At the ML-r2SCAN+rVV10 level, a pair of Bi_Sn and Sn_Bi antisite defects in Bi2Sn3 (I4/mmm) (charge: 0) shows an energy to exchange two nearby atoms of 0.06 eV.
According to ML-DFT (r2SCAN), a pair of Zn_P and P_Zn antisite defects in ZnP2 (C2/c) (charge: 0) has an energy to exchange two nearby atoms of 2.70 eV.
According to ML-DFT (r2SCAN), a pair of Ge_Sc and Sc_Ge antisite defects in Sc3Ge (Pm-3n) (charge: 0) has an energy to exchange two nearby atoms of 2.41 eV.
According to ML-DFT (r2SCAN), a pair of Ru_Mg and Mg_Ru antisite defects in LaMgGe6Pd15Ru (Cmm2) (charge: 0) has an energy to exchange two nearby atoms of 1.00 eV.
At the ML-DFT (r2SCAN) level, a pair of Be_S and S_Be antisite defects in BeS (Imm2) (charge: 0) shows an energy to exchange two nearby atoms of 9.63 eV.
At the ML-DFT (r2SCAN) level, a pair of Ga_Ge and Ge_Ga antisite defects in GaLaGe (I41md) (charge: 0) shows an energy to exchange two nearby atoms of 0.25 eV.
According to ML-r2SCAN+rVV10, a pair of Ge_Zn and Zn_Ge antisite defects in Zn2GeSnSe4 (I-42m) (charge: 0) has an energy to exchange two nearby atoms of 0.49 eV.
At the ML-DFT (r2SCAN) level, a pair of Zr_Sn and Sn_Zr antisite defects in Sn7ZrBa8O24 (I4mm) (charge: 0) shows an energy to exchange two nearby atoms of -0.07 eV.